Estimated by a model fitted to DFT

{"formula": "orthorhombic NiSi(111)/hexagonal TiB2(0001) junction", "xc": "ML-r2SCAN+rVV10", "work of separation [J/m²]": 5.05}
{"formula": "pyrochlore Bi2Ru2O7(110)/cubic Rb2TeCl6(110) junction", "xc": "ML-r2SCAN+rVV10", "remark": "this method failed a lab check: work of separation", "work of separation [J/m²]": 0.62}